{"compound": "C14H13NO5", "space_group": "P-1", "method": "ML-r2SCAN with spin–orbit coupling", "coefficient α of the linear-in-k spin splitting in the conduction band [eV Å]": 0.0000}
{"compound": "Y3PdIn3Sn2", "space_group": "P-62m", "method": "ML-r2SCAN", "Debye-averaged speed of sound [km s⁻¹]": 2.32}
{"compound": "BiCsTe2", "space_group": "#166", "method": "ML-r2SCAN with spin–orbit coupling", "r²SCAN energy gap with spin-orbit interaction [eV]": 0.64}
{"compound": "Ni9ZrTa2", "space_group": "#123", "method": "ML-r2SCAN", "mean imaginary dielectric constant ε₂ due to interband transitions at wavelengths of 800 to 2500 nm": 27.6}
{"compound": "Ca3As2O8", "space_group": "#14", "method": "ML-r2SCAN shifted to the HSE06 gap", "direct-transition absorption coefficient α(589 nm) [per μm]": 0.0}
{"compound": "Pd5Lu2Ge2", "space_group": "#123", "method": "ML-r2SCAN", "reflectance at 450 nm [%]": 53.0}
{"compound": "Ga16Co7Ti6", "space_group": "#139", "method": "ML-r2SCAN", "C13 [GPa]": 99}
{"compound": "Zn2GeP3", "space_group": "#9", "method": "ML-r2SCAN", "speed of longitudinal sound waves [km s⁻¹]": 5.58}
{"compound": "Al12Ga2Sn5", "space_group": "#71", "method": "ML-r2SCAN", "reflectance at 550 nm [%]": 84.2}
{"compound": "CrNiCsF6", "space_group": "#74", "method": "ML-r2SCAN+U", "μ_0M_s [T]": 0.028}
{"compound": "CoFeThSi2", "space_group": "#119", "method": "ML-r2SCAN", "net magnetic moment μ [μB/atom]": 0.001}
{"compound": "C18H10FeO5", "space_group": "#159", "method": "ML-r2SCAN+rVV10", "estimated minimum direct band gap [eV]": 2.54}